A fitted model's guesses for materials that may not exist (not calculations):

compound, method, grain boundary segregation free energy [eV]
C in Mo at 600 K, ML-DFT-r2SCAN, -2.26
Rh(Br) alloy at 600 K, ML-DFT-r2SCAN, -1.40
Ru(Li) alloy at 900 K, ML-DFT-r2SCAN, -0.49
Ta(Re) alloy at 450 K, ML-DFT-r2SCAN, -0.17
O solute in hcp Co at 800 K, ML-DFT-r2SCAN, -0.86
Pd(B) alloy at 550 K, ML-DFT-r2SCAN, -0.35
Ag(Mn) alloy at 650 K, ML-DFT-r2SCAN, -0.01
Pd(Cl) alloy at 850 K, ML-DFT-r2SCAN, -0.81
Pd(Sb) alloy at 900 K, ML-DFT-r2SCAN, -0.33
Cu(Sr) alloy at 450 K, ML-DFT-r2SCAN, -1.99
Co(Mn) alloy at 550 K, ML-DFT-r2SCAN, -0.25
Ag(Hf) alloy at 550 K, ML-DFT-r2SCAN, -0.10